A fitted model's guesses:

| crystal | theory | remark | result |
|---|---|---|---|
| interface of β-Al0.75In0.25GaO3 with β-Al0.5Ga1.5O3 grown on β-AlGaO3(010) | an ML model of a dielectric-dependent hybrid+SOC | this method failed a lab check | hole barrier from the first layer into the second layer -0.01 eV |
| interface of In0.1875Al0.8125As0.0625Sb0.9375 with In0.0625Al0.4375Ga0.5As0.25Sb0.75 grown on GaSb(001) | ML-HSE06+SOC | this method failed a lab check | electron barrier from the first layer into the second layer -0.33 eV |